Estimated by a model fitted to DFT

We ran ML-estimated HSE06 on B substituting for Ti adjacent to Sr on the Ti sublattice in rutile TiO2 (P42/mnm) (remark: shallow levels aren't counted) and found that its thermodynamic 0/-1 level above the valence band is 0.55 eV.

When Ba on Zr's site next to Cl on O's site in monoclinic ZrO2 (P21/c) is calculated with ML-predicted HSE06 (remark: shallow levels aren't counted), the -1/-2 level relative to the VBM is 5.07 eV.

When As on the N sublattice and the Fe interstitial on neighbouring sites in wurtzite GaN (P63mc) is calculated with estimated HSE06 (remark: shallow levels aren't counted), the transition level for +1/0 relative to the VBM is 2.67 eV.

We ran estimated HSE06 on a complex of a Cu_Si substitution and a copper atom at an interstitial site in SiGe, ordered as zinc blende (the real alloy is random) (remark: shallow levels aren't counted) and found that its transition level above valence band (0/-1) is 0.37 eV.

When Pd on C's site next to vanadium (V, which isn't a vacancy) on Si's site in 4H-SiC (P63mc) is calculated with estimated hybrid DFT (HSE06) (remark: shallow levels aren't counted), the transition level above valence band (+1/0) is 1.45 eV.

When Ca on Ga's site next to P on O's site in beta-Ga2O3 is calculated with estimated HSE06 (remark: shallow levels aren't counted), the ε(+4/+2) − E_V is 1.81 eV.

When substitutional B on the C sublattice next to substitutional Te on the C sublattice in diamond (C) is calculated with ML-estimated HSE06 (remark: shallow levels aren't counted), the position of the 0/-1 level above the VBM is 4.54 eV.

We ran surrogate HSE06 on W on Hf's site next to interstitial N in Hf0.5Zr0.5O2 in hafnia's polar orthorhombic form, with Hf and Zr in alternate (001) planes (remark: shallow levels aren't counted) and found that its E(+3/+1) − E_VBM is 2.03 eV.

We ran ML-HSE06 on one Cu atom in place of a host Be atom and a single P atom replacing O side by side in wurtzite BeO (remark: shallow levels aren't counted) and found that its transition level above valence band (+2/+1) is 2.14 eV.

We ran surrogate HSE06 on a nearest-neighbor pair of Zn replacing a Ga atom and substitutional Ca on the In sublattice in InGaZnO4 (P2/m) (an ordered alloy) (remark: shallow levels aren't counted) and found that its thermodynamic charge transition level (+1/0) from the valence band is 0.18 eV.

We ran ML-predicted HSE06 on the nearest-neighbour configuration of a vacant Ge site and the Cu-on-Ge substitution in rutile GeO2 (P42/mnm) (remark: shallow levels aren't counted) and found that its -2/-3 charge-state transition energy above the VBM is 2.22 eV.

We ran surrogate HSE06 on the Ba_Ga-Cu_i pair in zinc-blende GaAs (F-43m) (remark: shallow levels aren't counted) and found that its ε(+1/0) − E_V is 0.14 eV.